Neural-network predictions for possibly hypothetical materials (not first-principles results).

Task: estimate the ML-DFT-r2SCAN result for Y6PS4 (Cmcm).
Answer: ε_2 at 1 eV excluding the intraband (Drude) term 32